Surrogate-model predictions

[ML-estimated r²SCAN] HfO2 in P21/c, Ru migration by the interstitial mechanism, monoclinic, charge +1: migration barrier = 3.16 eV
[estimated HSE] hexagonal La2O3, N_{O}-F_{i} (remark: shallow levels aren't counted): (0/-) charge transition level above the VBM = 2.51 eV
[ML-HSE] ordered Hf0.5Zr0.5O2 in Pc, Mn_{Hf}-H_{i}, modeled as an ordered alloy (remark: shallow levels aren't counted): (2+/+) charge transition level above the VBM = 0.89 eV
[estimated HSE] α-Al2O3 in R-3c, Be_{Al}-I_{O} (remark: shallow levels aren't counted): (+/0) charge transition level above the VBM = 1.5 eV
[estimated HSE] zinc-blende InP in F-43m, W on In's site next to interstitial Cu (remark: shallow levels aren't counted): (3+/2+) charge transition level above the VBM = 0.22 eV
[surrogate HSE] zinc-blende GaP in F-43m, C on P's site next to C on P's site: binding energy Eb (EF at the CBM, positive if bound) = -0.4 eV
[estimated HSE] 2H-WSe2 in P63/mmc, Li on W's site next to interstitial Na (remark: shallow levels aren't counted): (0/-) charge transition level above the VBM = 0.43 eV
[surrogate r²SCAN] LiTaO3 in R3c, Ru migration by the interstitial mechanism, rhombohedral, charge +1: migration barrier = 1.94 eV
[ML-HSE] GaN, complex of a substitutional Ti impurity at the Ga site and a vanadium interstitial defect (remark: shallow levels aren't counted): (2+/+) charge transition level above the VBM = 2.11 eV
[estimated HSE] quartz (SiO2) in P3221, complex of a Na interstitial defect and a vanadium interstitial defect (remark: shallow levels aren't counted): (2+/+) charge transition level above the VBM = 4.18 eV
[ML-HSE] monoclinic ZrO2, Al_{Zr}-N_{i}: binding energy Eb ((Al_{Zr}–N_{i})^3- from Al_{Zr}^- + N_{i}^2-, positive if bound) = -0.02 eV
[ML-estimated HSE] anatase TiO2, Mn_{Ti}-S_{O}: binding energy Eb ((Mn_{Ti}–S_{O})^3+ from Mn_{Ti}^- + S_{O}^4+, positive if bound) = 1.1 eV
[surrogate r²SCAN] Ag, diffusion of Ag-site F via Ag vacancies: migration barrier = 0.49 eV
[estimated HSE] zinc-blende GaAs in F-43m, Li on Ga's site next to interstitial Cr: binding energy Eb (neutral defects, positive if bound) = 2.49 eV
[estimated HSE] rutile GeO2 in P42/mnm, In_{Ge}-In_{Ge}: binding energy Eb ((In_{Ge}–In_{Ge})^- from In_{Ge}^- + In_{Ge}^0, positive if bound) = 0.2 eV
[estimated r²SCAN] Si, diffusion of Si-site Mg via Si vacancies, q = -2: migration barrier = 1.59 eV